Surrogate-model predictions for real and hypothetical materials:

Q: What does ML-r2SCAN+rVV10 give for the (10-11) surface of CsBO2 (R-3c)?
A: The ionization energy is 3.93 eV.

Q: What does ML-r²SCAN give for Sc2W2O7(TeO3)2 (P-1)?
A: The electron effective mass is 4.0 electron masses.

Q: What does ML-r²SCAN give for hexagonal LaRh₃ (P6₃/mmc, #194)?
A: The shear modulus is 45.0 GPa.

Task: estimate the ML-r2SCAN with hybrid band edges result for 4H-SiC covered by Ni₀.₉Hf₀.₁O₁.₁ (remark: a learned potential made the glass; this method failed a lab check).
Answer: electron barrier 0.22 eV